Estimates for ideal, clean interfaces

CsAu (100)/FeAs2 (101) was studied in surrogate r2SCAN+rVV10, where its interfacial work of separation equals 0.95 J/m2. Co2FeAl (111)/Ti2O3 (0001) was studied in surrogate r2SCAN+rVV10, where its interfacial work of separation equals 2.72 J/m2. IrSi (010)/Ag2MoO4 (111) was studied in surrogate r2SCAN+rVV10 (remark: this method failed a lab check: work of separation), where its interfacial work of separation equals 1.46 J/m2. Within surrogate r2SCAN+rVV10, YPt3 (100)/PtGeSe (010) (remark: this method failed a lab check: work of separation) is found to have an interfacial work of separation of 2.3 J/m2. Within surrogate r2SCAN+rVV10, P63/mmc MnAs(10-10) on Fm-3m ScSb(100) is found to have an interfacial work of separation of 0.93 J/m2. Fm-3m PaAs(100) on Fm-3m Rb2TeCl6(110) was studied in surrogate r2SCAN+rVV10 (remark: this method failed a lab check: work of separation), where its interfacial work of separation equals 1.48 J/m2. Within surrogate r2SCAN+rVV10, Ce (111) on calcite-type MgCO3 (10−14) (remark: this method failed a lab check: a work of adhesion's change between two substrates) is found to have an interfacial work of separation of 0.82 J/m2. CrO2 (110)/Zn2SnO4 (010) [spinel (110)] was studied in surrogate r2SCAN+rVV10 (remark: this method failed a lab check: work of separation), where its interfacial work of separation equals 1.53 J/m2. Within surrogate r2SCAN+rVV10, Cu (111)/ThP (100) is found to have an interfacial work of separation of 2.13 J/m2. Within surrogate r2SCAN+rVV10, SnO2 (110)/ZrCoBi (110) is found to have an interfacial work of separation of 1.98 J/m2. Within surrogate r2SCAN+rVV10, Ce (001) on CuAl2-type Ta2Si (112) (remark: this method has passed no lab check, and failed one on pairs that react) is found to have an interfacial work of separation of 3.2 J/m2. Cmcm YGe(010) on Fm-3m LaS(100) was studied in surrogate r2SCAN+rVV10, where its interfacial work of separation equals 1.14 J/m2. Sb (0001)/ZrMo2O8 (20-1) was studied in surrogate r2SCAN+rVV10 (remark: this method failed a lab check: work of separation), where its interfacial work of separation equals 0.48 J/m2. Within surrogate r2SCAN+rVV10, hexagonal CdSe (11-20)/Ta3I7 (001) is found to have an interfacial work of separation of 0.17 J/m2. Within surrogate r2SCAN+rVV10, NdGa2 (0001)/SrGa4O7 (100) (remark: this method failed a lab check: work of separation) is found to have an interfacial work of separation of 2.9 J/m2. Within surrogate r2SCAN+rVV10, YGe (001)/Cs2O (10-14) (remark: this method failed a lab check: work of separation) is found to have an interfacial work of separation of 1.19 J/m2. Within surrogate r2SCAN+rVV10, Cmmm Ta5B6(010) on P4/mmm TlAlF4(001) (remark: this method failed a lab check: work of separation) is found to have an interfacial work of separation of 0.44 J/m2. Ni (100)/SrO (100) was studied in surrogate r2SCAN+rVV10 (remark: this method failed a lab check: work of separation), where its interfacial work of separation equals 0.94 J/m2. MgAu (111)/YPt2 (100) was studied in surrogate r2SCAN+rVV10, where its interfacial work of separation equals 2.5 J/m2. SiO2 (100) [I-42d]/TmNiSb (110) was studied in surrogate r2SCAN+rVV10, where its interfacial work of separation equals 2.15 J/m2. Within surrogate r2SCAN+rVV10, PtTe (0001)/Pd (110) is found to have an interfacial work of separation of 2.18 J/m2. Within surrogate r2SCAN+rVV10, Ag3Sn (100)/Zr3Al3C5 (0001) is found to have an interfacial work of separation of 2.09 J/m2. Within surrogate r2SCAN+rVV10, In (110)/InTe (100) is found to have an interfacial work of separation of 0.66 J/m2. Zr (0001)/BiInO3 (100) was studied in surrogate r2SCAN+rVV10 (remark: this method failed a lab check: work of separation), where its interfacial work of separation equals 4.4 J/m2.